ML estimates for materials that may not exist (not first-principles results):

* amorphous Sb20Se64S16: ML-r2SCAN+rVV10 (remark: a learned potential made the glass) Young's modulus of elasticity 15.7 GPa